Estimated by a model fitted to DFT

compound & space group & case & functional & remark & result \\
\hline
monoclinic hafnium oxide & P21/c & Be_Hf-Ba_Hf pair & ML-estimated hybrid DFT (HSE06) & shallow levels aren't counted & transition level above valence band (-3/-4) 2.68 eV \\
4H-silicon carbide & P63mc & Mn_i-Pd_Si pair & ML-hybrid DFT (HSE06) & - & binding energy (positive if they attract) (Fermi level at the valence band's top) 1.09 eV \\